Surrogate-model predictions

| Formula | Space group | Case | Functional | Remark | E(0/-1) − E_VBM [eV] |
|---|---|---|---|---|---|
| alpha-SnO | P4/nmm | nearest-neighbour pair of a single La atom replacing Sn and the V_O defect | ML-HSE06 | shallow levels aren't counted | 0.55 |